Surrogate-model predictions

Si (Fd-3m), Y migration by the vacancy mechanism, diamond-cubic, on Si's site, paired with a vacancy of Si, charge -1
functional: surrogate r²SCAN
migration barrier: 2.54 eV

β-Si3N4, Sr(Si)-Fe(i) pair
functional: surrogate HSE06
remark: shallow levels aren't counted
(0/-) charge transition level above the VBM: 2.26 eV

wurtzite GaN (P6_3mc), Ta(Ga)-Li(i) pair
functional: estimated HSE06
E_b (positive if bound) for neutral pair from neutral constituents: 0.28 eV

InGaZnO4 (P2/m), Al on In's site next to Nb on In's site, an ordered alloy
functional: ML-estimated HSE06
E_b (positive if bound) for Al(In) (q = 0) + Nb(In) (q = +2) → (Al(In)–Nb(In)) (q = +2): 0.08 eV

HfZrO4 (Pc), Ge on Zr's site next to Si on O's site, an ordered alloy
functional: ML-HSE06
remark: shallow levels aren't counted
(4+/2+) charge transition level above the VBM: 2.78 eV

cubic diamond (C), Cr(C)-K(i) pair
functional: estimated HSE06
E_b (positive if bound) for Cr(C) (q = -1) + K(i) (q = +1) → (Cr(C)–K(i)) (q = 0): 2.24 eV

SiC (P63mc), Sc migration by the vacancy mechanism, 4H, on Si's site, paired with a vacancy of Si, charge 0
functional: estimated HSE06
migration barrier: 5.65 eV

hexagonal GeO2, Li(Ge)-C(i) pair
functional: surrogate HSE06
remark: shallow levels aren't counted
(2+/+) charge transition level above the VBM: 0.67 eV

m-HfO2, Ni(Hf)-Sr(Hf) pair
functional: ML-predicted HSE06
remark: shallow levels aren't counted
(4-/5-) charge transition level above the VBM: 5.63 eV

wurtzite AlN (P6_3mc), Li(Al)-C(i) pair
functional: ML-estimated HSE06
E_b (positive if bound) for neutral pair from neutral constituents: 4.95 eV

c-In2O3, Mg(In)-O(i) pair
functional: ML-estimated HSE06
E_b (positive if bound) for neutral pair from neutral constituents: 1.4 eV

beta-Ga2O3 (C2/m), C(Ga)-Si(O) pair
functional: surrogate HSE06
E_b (positive if bound) for neutral pair from neutral constituents: 3.46 eV

zinc-blende InP, zirconium hopping between interstitial positions, 2+ charge state
functional: ML-predicted HSE06
migration barrier: 1.47 eV

monoclinic ZrO2, Mn(Zr)-N(O) pair
functional: surrogate HSE06
E_b (positive if bound) for Mn(Zr) (q = +1) + N(O) (q = +5) → (Mn(Zr)–N(O)) (q = +6): 0.17 eV

wurtzite BeO (P63mc), Li on Be's site next to S on O's site
functional: estimated HSE06
remark: shallow levels aren't counted
(-/3-) charge transition level above the VBM: 9.57 eV

theta-Al2O3, La(Al)-Ti(Al) pair
functional: estimated HSE06
E_b (positive if bound) for La(Al) (q = 0) + Ti(Al) (q = +1) → (La(Al)–Ti(Al)) (q = +1): 0.27 eV

rutile (TiO2), P(O)-H(i) pair
functional: ML-estimated HSE06
remark: shallow levels aren't counted
(6+/0) charge transition level above the VBM: 2.04 eV

rutile SnO2 (P4_2/mnm), Be(i)-Cr(i) pair
functional: estimated HSE06
E_b (positive if bound) for neutral pair from neutral constituents: 0.74 eV

hexagonal La2O3, Al(La)-N(i) pair
functional: surrogate HSE06
remark: shallow levels aren't counted
(+/0) charge transition level above the VBM: 2.64 eV

zinc-blende GaP (F-43m), Se(P)-V(P) pair
functional: ML-estimated HSE06
E_b (positive if bound) for Fermi level at the valence band maximum: -0.45 eV

α-quartz SiO2 (P3_221), B(Si)-Ca(Si) pair
functional: ML-estimated HSE06
remark: shallow levels aren't counted
(2-/3-) charge transition level below the CBM: 2.77 eV

sinoite (Si2N2O), C(i)-K(i) pair
functional: ML-estimated HSE06
E_b (positive if bound) for Fermi level in the middle of the gap: 0.73 eV

wurtzite ZnO, Sn(Zn)-Zn(i) pair
functional: ML-HSE06
remark: shallow levels aren't counted
(4+/2+) charge transition level above the VBM: 1.45 eV

h-BN (P63/mmc), Cl on N's site next to Mo on B's site
functional: ML-estimated HSE06
E_b (positive if bound) for Fermi level in the middle of the gap: 1.85 eV

rhombohedral perovskite AlLaO3, Ta(La)-Co(i) pair
functional: surrogate HSE06
remark: shallow levels aren't counted
(2-/3-) charge transition level above the VBM: 5.27 eV